Surrogate-model predictions

1. trigonal PtSe$_2$(0001)/tetragonal Ta$_2$B(211) interface: ML-estimated r2SCAN+rVV10 work per unit area to separate the interface into two free surfaces 1.93 J/m^2
2. orthorhombic Ta$_5$B$_6$(010)/rhombohedral Bi(0001) interface: ML-estimated r2SCAN+rVV10 work per unit area to separate the interface into two free surfaces 1.14 J/m^2
3. CaFe2O4-type SrY$_2$O$_4$(100)/rock-salt LiI(110) interface: ML-estimated r2SCAN+rVV10 work per unit area to separate the interface into two free surfaces 0.5 J/m^2
4. tetragonal Ta$_2$Ni(211)/cubic Ca(100) interface: ML-estimated r2SCAN+rVV10 work per unit area to separate the interface into two free surfaces 2.23 J/m^2
5. fcc Al(110)/orthorhombic LaScO$_3$(001) interface: ML-estimated r2SCAN+rVV10 (remark: this method failed a lab check: work of separation) work per unit area to separate the interface into two free surfaces 1.76 J/m^2
6. D022 NbGa$_3$(112)/hexagonal Mo$_2$GaC(0001) interface: ML-estimated r2SCAN+rVV10 work per unit area to separate the interface into two free surfaces 4.39 J/m^2
7. Pnma Ir2Si(001) on P63/m Si3N4(10-10): ML-estimated r2SCAN+rVV10 (remark: this method failed a lab check: work of separation) work per unit area to separate the interface into two free surfaces 2.64 J/m^2
8. cubic RuAl(111)/tetragonal CuGaTe$_2$(110) interface: ML-estimated r2SCAN+rVV10 (remark: this method failed a lab check: work of separation) work per unit area to separate the interface into two free surfaces 2.58 J/m^2